Predictions of a model fitted to DFT for possibly hypothetical materials (not calculations)

Crystal	Symmetry	Case	Method	Remark	Result
calcium lanthanum phosphide (CaLa4P5)	Immm	(123)-oriented surface	ML-r2SCAN+rVV10	-	work function 4.23 eV
Rb3Sr6Pa3BiSb9	Pmm2	-	ML-r2SCAN+rVV10	without LO-TO splitting	highest zone-center phonon 167 cm⁻¹
amorphous Ge29Te36S35	-	-	ML-r2SCAN+rVV10	a learned potential made the glass	formation energy -0.12 eV/atom
cesium neptunium oxide (CsNp3O9)	P-1	-	ML-r2SCAN+U and HSE06	-	static dielectric constant 14.1
Li3P	I-4	Li and P on each other's sites, charge: 0	ML-r2SCAN	-	energy to exchange two nearby atoms 3.45 eV
C14H9BrN4O	C2/m	-	ML-G₀W₀@HSE06 with spin-orbit coupling	-	estimated band gap 4.33 eV
intermetallic SrPd6Pt6(010)	Immm	-	ML-r2SCAN	-	adsorption energy of H by r2SCAN -0.86 eV
trigonal Cs2PtC2 (11-20) deposited on orthorhombic Ta3N5 (001)	-	-	ML-r2SCAN+rVV10 with HSE06 band edges	-	valence offset (film less substrate) 0.96 eV
two-layer NaInI4O12 slab	-	-	ML-r2SCAN+rVV10	this method failed a lab check	work of separation 0.756 J/m²
Ag2PdF9	I-4	-	ML-GW (G₀W₀@HSE06)	-	estimated band gap 2.48 eV
a-Ti–Si–Sr–O (16.7 at.% Ti, 13.6 at.% Si, 4.5 at.% Sr and 65.2 at.% O)	-	-	ML-r2SCAN+rVV10	a learned potential made the glass	density 3.30 g/cm³
InV2O4	I41/amd	-	ML-r2SCAN+U	-	shear modulus 49 GPa